Surrogate-model predictions

With surrogate r2SCAN+rVV10, we obtain for Fe(110) on Sr-ended SrVO3(001) (cubic perovskite structure) (remark: this method has passed no lab check, and failed one on pairs that react) an interfacial work of separation of 1.21 J/m².
With surrogate r2SCAN+rVV10, we obtain for the Ga(010)–CaMoO4(112) (scheelite type) interface (remark: this method failed a lab check: a work of adhesion's change between two substrates) an interfacial work of separation of 0.62 J/m².
Calculations on FeS2(100) (Pa-3) deposited on Y3TaO7(010) (C2221) with surrogate r2SCAN+rVV10 yield an interfacial work of separation of 1.05 J/m².
Calculations on Pm-3m ZrRh3(111) on P63/mmc MoSe2(0001) with surrogate r2SCAN+rVV10 (remark: this method failed a lab check: work of separation) yield an interfacial work of separation of 1.8 J/m².